Output of a DFT surrogate for possibly hypothetical materials

[ML-r2SCAN] Rb8Li8Mg7ZnO16 in Cm, no. 8: formation energy = -2.03 eV per atom
[ML-r²SCAN+U] MgCoCr4O8 in F-43m, no. 216: mean electron effective mass = 2.03 electron masses